ML-r2SCAN+rVV10 shifted to the HSE06 gap gives Bi$_2$K$_8$Te (space group Immm) an absorption coefficient at 589 nm from direct transitions of 16.8 per μm.